Estimated by a model fitted to DFT

crystal	symmetry	system	theory	remark	result
monoclinic ZrO2	-	K_Zr-Cu_i associate	ML-hybrid DFT (HSE06)	shallow levels aren't counted	transition level above valence band (+1/0) 1.26 eV
cubic In2O3	Ia-3, No. 206	migration of the Re interstitial, bixbyite, 3+ charge state	ML-estimated hybrid DFT (HSE06)	-	migration barrier 1.88 eV
zincblende Si0.5Ge0.5	-	F_Si-Zn_Ge associate, an ordered alloy	ML-estimated hybrid DFT (HSE06)	shallow levels aren't counted	transition level above valence band (0/-1) 0.7 eV
β-Ga2O3	C2/m, No. 12	V_Ga-Cu_i associate	ML-hybrid DFT (HSE06)	shallow levels aren't counted	transition level above valence band (+1/0) 1.15 eV
tungstenite (WS2)	P63/mmc, No. 194	Hf_W-Sc_W associate	ML-estimated hybrid DFT (HSE06)	-	binding energy (positive if they attract) (Hf_W(-2) + Sc_W(-1) → Hf_W–Sc_W(-3)) -0.89 eV
θ-Al2O3	C2/m, No. 12	C_i-Cu_i associate	surrogate hybrid DFT (HSE06)	shallow levels aren't counted	transition level above valence band (+1/0) 4.18 eV
cubic ZnSe	F-43m, No. 216	vacancy-assisted diffusion of substitutional Ni on Zn sites, zinc-blende, neutral charge state	ML-predicted hybrid DFT (HSE06)	-	migration barrier 1.51 eV
wurtzite GaN	P63mc, No. 186	Ba_Ga-Mg_Ga associate	surrogate hybrid DFT (HSE06)	shallow levels aren't counted	transition level above valence band (+1/0) 0.15 eV
diamond cubic Si	Fd-3m, No. 227	Pt_Si-Cr_i associate	estimated hybrid DFT (HSE06)	-	binding energy (positive if they attract) (Pt_Si(-1) + Cr_i(+1) → Pt_Si–Cr_i(0)) 1.33 eV
orthorhombic Si2N2O	Cmc21, No. 36	Na_Si-C_i associate	ML-hybrid DFT (HSE06)	shallow levels aren't counted	transition level below conduction band (-2/-3) 1.84 eV
β-Si3N4	P63/m, No. 176	Sn_Si-Sr_Si associate	ML-estimated hybrid DFT (HSE06)	-	binding energy (positive if they attract) (between neutral defects) 0.4 eV
rhombohedral LaAlO3	R-3c	Hf on La's site next to Nb on La's site	ML-predicted hybrid DFT (HSE06)	-	binding energy (positive if they attract) (between neutral defects) 0.31 eV
hexagonal SiC	P63mc, No. 186	vacancy-assisted diffusion of substitutional Zn on Si sites, 4H, 2+ charge state	ML-predicted DFT (r2SCAN)	-	migration barrier 4.26 eV
tetragonal GeO2	-	Li_Ge-Ni_i associate	estimated hybrid DFT (HSE06)	shallow levels aren't counted	transition level above valence band (+2/+1) 0.06 eV
cubic BN	-	Ag_B-O_N associate	ML-predicted hybrid DFT (HSE06)	shallow levels aren't counted	transition level above valence band (0/-1) 1.73 eV
cubic C	Fd-3m, No. 227	B_C-F_i associate	surrogate hybrid DFT (HSE06)	-	binding energy (positive if they attract) (B_C(-1) + F_i(-1) → B_C–F_i(-2)) -1.4 eV
α-SnO	-	Ge_Sn-In_Sn associate	ML-estimated hybrid DFT (HSE06)	shallow levels aren't counted	transition level above valence band (0/-1) 0.08 eV
monoclinic ordered Hf0.5Zr0.5O2	Pc, No. 7	Ca_Hf-P_O associate, an ordered alloy	estimated hybrid DFT (HSE06)	-	binding energy (positive if they attract) (Fermi level at the conduction band's bottom) -0.42 eV
cubic AlAs	F-43m, No. 216	migration of the Bi interstitial, zinc-blende, 1+ charge state	ML-hybrid DFT (HSE06)	-	migration barrier 1.22 eV
wurtzite AlN	P63mc, No. 186	Ag_Al-Sn_Al associate	surrogate hybrid DFT (HSE06)	-	binding energy (positive if they attract) (Ag_Al(0) + Sn_Al(+1) → Ag_Al–Sn_Al(+1)) 0.18 eV
cubic Y2O3	-	N_O-Ti_Y associate	ML-hybrid DFT (HSE06)	-	binding energy (positive if they attract) (N_O(+1) + Ti_Y(+1) → N_O–Ti_Y(+2)) 0.83 eV
tetragonal ZrSiO4	I41/amd, No. 141	migration of the Sn interstitial, zircon-type, neutral charge state	ML-hybrid DFT (HSE06)	-	migration barrier 0.37 eV
2H-WSe2	-	Cd_W-F_i associate	ML-hybrid DFT (HSE06)	-	binding energy (positive if they attract) (Cd_W(-2) + F_i(-1) → Cd_W–F_i(-3)) -0.58 eV
HfO2	Pca21	S on O's site next to interstitial Ni	surrogate hybrid DFT (HSE06)	shallow levels aren't counted	transition level above valence band (+4/+2) 1.63 eV
cubic Ni	Fm-3m, No. 225	vacancy-assisted diffusion of substitutional Br on Ni sites, fcc	ML-estimated DFT (r2SCAN)	-	migration barrier 1.2 eV
c-BAs	-	Hf_B-Na_B associate	surrogate hybrid DFT (HSE06)	-	binding energy (positive if they attract) (Hf_B(+1) + Na_B(0) → Hf_B–Na_B(+1)) 0.6 eV
anatase (TiO2)	-	B_Ti-N_i associate	ML-hybrid DFT (HSE06)	-	binding energy (positive if they attract) (Fermi level at mid-gap) 1.93 eV
cubic ZnS	F-43m, No. 216	vacancy-assisted diffusion of substitutional Ga on S sites, zinc-blende, 1- charge state	surrogate DFT (r2SCAN)	-	migration barrier 2.5 eV
zincblende GaAs	F-43m, No. 216	Mn_Ga-N_As associate	ML-hybrid DFT (HSE06)	shallow levels aren't counted	transition level above valence band (0/-1) 0.35 eV
wurtzite ZnO	P63mc	interstitial C next to interstitial N	ML-estimated hybrid DFT (HSE06)	-	binding energy (positive if they attract) (between neutral defects) 2.27 eV
zircon-type HfSiO4	-	P_Si-Fe_i associate	ML-hybrid DFT (HSE06)	-	binding energy (positive if they attract) (Fermi level at mid-gap) -0.19 eV
molybdenite (MoS2)	P63/mmc, No. 194	Cu_Mo-Ti_Mo associate	ML-hybrid DFT (HSE06)	-	binding energy (positive if they attract) (between neutral defects) 0.43 eV